Surrogate-model predictions

4H-SiC, substitutional Mg on the Si sublattice next to a Cu interstitial by estimated HSE06 => complex binding energy for total charge -1 1.7 eV
B4 ZnO, N_O-F_i pair by ML-HSE06 => complex binding energy for total charge 0 1.1 eV
monoclinic HfO2 [P21/c], vacancy of Hf next to a vacancy of Hf by ML-predicted HSE06 (remark: shallow levels aren't counted) => ε(-2/-3) above the valence band maximum 2.19 eV
diamond cubic Si [Fd-3m], Mg atom occupying a Si site beside a F atom occupying a Si site by ML-predicted HSE06 => pair binding energy at total charge +1 3.61 eV
corundum (Al2O3), La_Al-Sn_Al complex by ML-estimated HSE06 => fixed-charge binding energy (q = +2) -0.07 eV
hexagonal BN, one C atom in place of a host N atom directly beside Zn on the B sublattice by estimated HSE06 => reaction energy gain for C_N(+1) + Zn_B(+1) → C_N–Zn_B(+2) 1.86 eV
wurtzite GaN, Ga interstitial in the first coordination shell of the Fe interstitial by ML-estimated HSE06 => neutral binding energy 0.96 eV
β-Ga2O3 [C2/m], Cu_Ga-Zr_Ga pair by ML-predicted HSE06 (remark: shallow levels aren't counted) => location of ε(+1/0) above the valence band edge 1.3 eV
zinc-blende InP, As occupying one In site and a single Sn atom replacing In side by side by ML-estimated HSE06 (remark: shallow levels aren't counted) => thermodynamic charge transition level (+2/+1) from the valence band 0.54 eV
rhombohedral LaAlO3, Ga on La's site next to Re on Al's site by estimated HSE06 (remark: shallow levels aren't counted) => distance of the 0/-1 level below the conduction band 0.96 eV
rutile TiO2, +1 state of Ru atom at an interstitial site by ML-predicted HSE06 => energy barrier for diffusion (excluding formation) 1.65 eV
BAs [F-43m], +3 state of N in interstitial configuration, zinc-blende by estimated r2SCAN => migration enthalpy 1.73 eV
zinc-blende SiGe, sulfur on the silicon site beside phosphorus at a silicon site, an ordered alloy by surrogate HSE06 => energy lowering upon pairing, P_Si(+1) + S_Si(0) + e⁻ → P_Si–S_Si(0) 0.35 eV
w-AlN, substitutional Ti on the Al site with an extra O atom between lattice sites as its nearest neighbour by estimated HSE06 => complex binding energy with E_F at mid-gap 1.41 eV
α-quartz SiO2 [P3221], nearest-neighbour configuration of Li at an interstitial site and a single Te atom replacing O by ML-estimated HSE06 => binding energy (positive if they attract) (Fermi level at the valence band's top) -1.28 eV
In2O3 [Ia-3], interstitial Ta diffusion, bixbyite, charge +3 by estimated r2SCAN => migration barrier 1.89 eV